Estimates for ideal, clean interfaces

- MAX-phase Ti2AlN(0001) on a cubic YMg(111) substrate: surrogate r2SCAN+rVV10 work per unit area to separate the interface into two free surfaces 2.58 J m-2
- Pm-3m KMgF3(110) on R-3m TlBiS2(0001): surrogate r2SCAN+rVV10 work per unit area to separate the interface into two free surfaces 0.22 J m-2